Calculated results with some random noise added

compound & system & theory & complex binding energy for total charge +1 [eV] \\
\hline
wurtzite GaN & In atom occupying a Ga site beside B at a Ga site & approximate HSE06 & 0.63 \\